Estimated by a model fitted to DFT

Formula	Space group	Case	Functional	Result
zincblende AlAs	-	defect pair of substitutional beryllium on the aluminum site and an interstitial iron atom (Be_Al–Feᵢ)	ML-HSE06	pair binding energy for neutral defects (positive means attraction) 1.73 eV
monoclinic HfO₂	P2₁/c	defect pair of substitutional nitrogen on the oxygen site and substitutional phosphorus on the oxygen site (NO–PO)	estimated HSE06	pair binding energy for N_O⁻ + P_O⁺ -> (N_O–P_O)⁰ (positive means attraction) 1.36 eV
2H-AlN	-	defect pair of substitutional beryllium on the aluminum site and an interstitial cobalt atom (Be_Al–Coᵢ)	ML-estimated HSE06	pair binding energy for Fermi energy at mid-gap (positive means attraction) 1.25 eV
diamond-cubic Ge	Fd3̄m	defect pair of an interstitial beryllium atom and an interstitial hydrogen atom (Beᵢ–Hᵢ)	ML-HSE06	pair binding energy for neutral defects (positive means attraction) 1.67 eV
bixbyite In₂O₃	-	defect pair of substitutional boron on the indium site and substitutional magnesium on the indium site (BIn–MgIn)	ML-estimated HSE06	pair binding energy for B_In⁰ + Mg_In⁰ -> (B_In–Mg_In)⁰ (positive means attraction) 0.51 eV
hafnon (HfO₄Si)	-	defect pair of substitutional nitrogen on the oxygen site and substitutional tin on the hafnium site (NO–SnHf)	ML-estimated HSE06	pair binding energy for N_O²⁺ + Sn_Hf⁰ -> (N_O–Sn_Hf)²⁺ (positive means attraction) 0.43 eV
wurtzite OZn	P6₃mc	defect pair of substitutional indium on the zinc site and substitutional yttrium on the zinc site (InZn–YZn)	ML-predicted HSE06	pair binding energy for Fermi energy at mid-gap (positive means attraction) -0.46 eV
monoclinic O₂Zr	P2₁/c	defect pair of substitutional barium on the zirconium site and substitutional indium on the zirconium site (BaZr–InZr)	estimated HSE06	pair binding energy for Ba_Zr⁺ + In_Zr⁻ -> (Ba_Zr–In_Zr)⁰ (positive means attraction) 0.96 eV
wurtzite GaN	-	defect pair of substitutional zirconium on the gallium site and an interstitial manganese atom (Zr_Ga–Mnᵢ)	ML-predicted HSE06	pair binding energy for neutral defects (positive means attraction) 0.39 eV
diamond cubic Si	Fd3̄m	defect pair of a single vacancy and an interstitial sodium atom (V_Si–Naᵢ)	estimated HSE06	pair binding energy for V_Si⁰ + Naᵢ⁺ -> (V_Si–Naᵢ)⁺ (positive means attraction) 0.53 eV
Si2N2O	Cmc21	C on N's site next to Zn on Si's site	ML-estimated HSE06	pair binding energy for Fermi energy at the conduction band edge (positive means attraction) -1.8 eV
CaF₂	Fm3̄m	defect pair of substitutional chlorine on the fluorine site and substitutional sulfur on the fluorine site (ClF–SF)	ML-predicted HSE06	pair binding energy for Cl_F⁺ + S_F³⁺ -> (Cl_F–S_F)⁴⁺ (positive means attraction) 0.88 eV
tetragonal O₃SrTi	-	defect pair of substitutional iron on the titanium site and substitutional magnesium on the strontium site (FeTi–MgSr)	ML-estimated HSE06	pair binding energy for neutral defects (positive means attraction) 0.02 eV
2H-MoS2	P63/mmc	F on S's site next to Sr on Mo's site	ML-predicted HSE06	pair binding energy for F_S⁺ + Sr_Mo⁻ -> (F_S–Sr_Mo)⁰ (positive means attraction) 2.01 eV
cubic O₃Y₂	-	defect pair of substitutional titanium on the yttrium site and an interstitial fluorine atom (Ti_Y–Fᵢ)	ML-predicted HSE06	pair binding energy for neutral defects (positive means attraction) 3.13 eV
monoclinic Ga₂O₃	-	defect pair of substitutional titanium on the gallium site and an interstitial nitrogen atom (Ti_Ga–Nᵢ)	ML-predicted HSE06	pair binding energy for Ti_Ga⁺ + Nᵢ²⁺ -> (Ti_Ga–Nᵢ)³⁺ (positive means attraction) -1 eV